Machine-learning estimates, not calculations

Formula & Case & Method & Remark & Ε(+1/-1) referenced to the valence band edge [eV] \\
\hline
cubic diamond (C) & Sb_C-Si_C pair & ML-predicted HSE06 & shallow levels aren't counted & 5.03 \\